Machine-learning estimates, not calculations

| compound | symmetry | system | method | result |
|---|---|---|---|---|
| TaN | P-6m2 | substitutional Ti on the N sublattice diffusing with a N vacancy, WC-type | ML-predicted r2SCAN | rate-limiting migration barrier 4.69 eV |
| Cu2O | Pn-3m | migration of interstitial Mn, cuprite, charge +3 | ML-estimated r2SCAN | migration barrier 0.62 eV |
| GeO2 | P3121 | interstitial Mn diffusion, α-quartz, charge +4 | surrogate HSE06 | migration barrier 0.86 eV |
| HfO2 | P21/c | N_O–V_O pair in the +3 charge state, monoclinic | estimated r2SCAN | diffusion barrier 2.03 eV |